Source of all values: a machine-learned model estimating the named method's output, not calculations or measurements. Some random noise has been added.

System: the first-neighbour pair formed by the Ru_i defect and one Ag atom in place of a host Si atom in SiGe (F-43m) (remark: all defects neutral); functional: ML-predicted HSE06; defect-pair binding energy: 1.7 eV.
The ML-predicted r2SCAN result for the segregation energy (final minus initial energy as the dopant leaves the semiconductor interior for the best interface site) of V3Si on Si(110) with Be at a site normally held by Si at the interface (remark: an idealized interface) is -1.9 eV.
Checked the ML-predicted r2SCAN relaxed film-substrate work of separation for the Sn(100)/wurtzite-type GaN(10-10) stack with 5.2 atoms/nm² of F between the layers (remark: not checked against measurements) and got 1.4 J/m2.
Based on ML-predicted r2SCAN, the relaxed separation work for the Ru(0001)/fluorite-type CaF2(111) interface with 1.3e15 H atoms per square centimetre (remark: not checked against measurements) is estimated at 0.3 J/m².
In ML-predicted r2SCAN+rVV10, the relaxed work of adhesion associated with NiAl(110) on Ni2Si(210) (Co2Si structure) with Mn at a coverage of 1/2 ML trapped beneath the film (remark: this method has passed no lab check, and failed one on pairs that react) is 3.5 J/m².
The ML-predicted HSE06 neutral complex binding energy for Zr on the In sublattice paired with a single Ag interstitial at nearest-neighbour distance in bixbyite In2O3 is -0.21 eV.
